Machine-learning estimates, not calculations

MnIr (110) on Y4C5 (100) was studied in estimated r2SCAN+rVV10, where its work of separation equals 2.43 J/m².
Within estimated r2SCAN+rVV10, Pmmn Ag3Sn(001) on P63/mmc V2AlC(0001) is found to have a work of separation of 3.48 J/m².